Surrogate-model predictions

Cu [Fm-3m], O migration by the vacancy mechanism, fcc, on Cu's site, paired with a vacancy of Cu by ML-estimated DFT (r2SCAN) => migration barrier 0.7 eV